Within ML-DFT-r2SCAN, Cu₃ZnO₄ (Pm, #6) is found to have a m_e* of 2.9 m₀.

Within ML-DFT-r2SCAN, Sr₃ZrIn₂Pt₂O₁₂ (R3, #146) is found to have a m_e* of 1.68 m₀.

Within ML-DFT-r2SCAN, NaYGa₂N₂H₁₀ (P1̄, #2) is found to have a m_e* of 0.89 m₀.

Cs₂GeTeO₆ (P2₁, #4) was studied in ML-DFT-r2SCAN, where its m_e* equals 0.57 m₀.

Within ML-r2SCAN+rVV10, BaSrNBr (R3m, #160) is found to have a m_e* of 0.59 m₀.

Within ML-r2SCAN+rVV10, K2Na2BaP2 (R-3m) is found to have a m_e* of 0.242 m₀.

NaMnMoCl7 (R-3) was studied in ML-r2SCAN+U+rVV10, where its m_e* equals 4.8 m₀.

Within ML-DFT-r2SCAN, Y₅Si₃O₁₂N (P2₁/m, #11) is found to have a m_e* of 1.66 m₀.